Approximate values from a learned model for materials that may not exist.

Calculations on an Au(110) contact to arsenene monolayer with ML-r2SCAN+rVV10 with HSE06 band edges (remark: this method failed a lab check) yield an electron barrier of 0.65 eV.
With ML-r2SCAN+rVV10 with HSE06 band edges, we obtain for a Cr(110) contact to Bi<sub>2</sub>Se<sub>3</sub> monolayer (remark: this method failed a lab check) an electron barrier of -0.47 eV.